# Neural-network predictions for known or invented materials

Task: estimate the ML-r2SCAN on a learned potential's paths result for migration of the Cs vacancy in Cs2Cu(NO3)4 [P21/c] (ion charge: 1, path: the easiest).
Answer: migration barrier 0.61 eV

Q: What does ML-HSE06 on a learned potential's paths give for migration of the Cs vacancy in Cs2MnPS4 [Fddd] (ion charge: 1, path: the easiest)?
A: The migration barrier is 0.41 eV.